Estimates from a network trained on simulations for known or invented materials (not simulated directly):

| Compound | Theory | Volumetric mass density [g/cm³] |
|---|---|---|
| silicon tantalum aluminum oxide glass (Si0.46Ta0.29Al0.25O2.02) | an ML model of a learned potential | 3.75 |
| SiLaON glass (18.6 at.% Si, 18.6 at.% La, 57.7 at.% O and 5 at.% N) | an ML model of a learned potential | 4.65 |